# Values estimated by a neural network (not simulated directly)

| formula | space group | system | theory | remark | result |
|---|---|---|---|---|---|
| amorphous Si59C38Al3 oxide | - | - | ML-r2SCAN with HSE06's shift | a learned potential made the glass; this method failed a lab check | predicted Tauc gap 7.34 eV |
| ErAu/AlN(101̄0) | - | - | ML-DFT (r2SCAN) | - | interface energy 1.15 J/m2 |
| Hf₆Hg₄C₅ | No. 164 | (0001) slab | ML-DFT (r2SCAN) | - | work function Φ 4.33 eV |
| AlAsP (43.75% P)/SiGe (46.875% Ge) interface grown on Si₀.₂₅Ge₀.₇₅(001) | - | - | ML-HSE06 + SOC | this method failed a lab check | VBM of the first layer relative to the second layer -0.92 eV |
| SmVO4 | I41/amd | neutral O vacancy, O-rich | ML-DFT (r2SCAN) | - | energy of formation 5.78 eV |
| YMnInO₅ | No. 14 | - | ML-r2SCAN+U and HSE06 | - | low-frequency dielectric constant 16.3 |
| Ge₃In₃O | No. 227 | migration of the In vacancy, path: the easiest | ML-r2SCAN on a learned potential's paths | - | Em 0.58 eV |
| Li₂MnS₂ | No. 63 | - | ML-r2SCAN and r2SCAN+rVV10 | - | low-frequency dielectric constant 8.9 |
| Zn2H2O | P-3m1 | - | ML-G0W0 with spin-orbit coupling | - | predicted Eg 3.78 eV |
| CdBeSe2 | P-4m2 | Be vacancy, in the growth that favours it most | ML-r2SCAN+rVV10 with HSE06 band edges | further charges may be stable | defect formation energy E^f for a mid-gap Fermi level 0.57 eV |
| BaSnO3/Ba0.5Pb0.5ZrO3 on GdScO3(001) | - | - | an ML model of a dielectric-dependent hybrid + SOC | this method failed a lab check | CBM of the second layer relative to the first layer 1.71 eV |
| copper (Cu) | No. 225 | single ruthenium impurity atom | ML-DFT (r2SCAN) | - | solution energy relative to the elemental solute 1.06 eV |